Estimated by a model fitted to DFT

We ran ML-predicted r2SCAN+rVV10 on TbAs(100) deposited on Dy(10-10) and found that its W_sep is 1.7 J/m². When Rh(111) deposited on LaCuO2(01-12) is calculated with ML-predicted r2SCAN+rVV10 (remark: this method failed a lab check: work of separation), the W_sep is 1.6 J/m². We ran ML-predicted r2SCAN+rVV10 on I41/amd Sn(100) on R-3m BaSiF6(11-20) (remark: this method failed a lab check: work of separation) and found that its W_sep is 0.3 J/m². We ran ML-predicted r2SCAN+rVV10 on Ti5Si3(10-10) deposited on CaTi2O4(001) and found that its W_sep is 2.8 J/m².